| compound | symmetry | method | ΔEf [eV per atom] |
|---|---|---|---|
| MgAl2SiP4 | Pmc2_1 | ML-HSE06+D3 | -0.6 |
| GeCoTe2 | P-3m1 | ML-r2SCAN meta-GGA | -0.1 |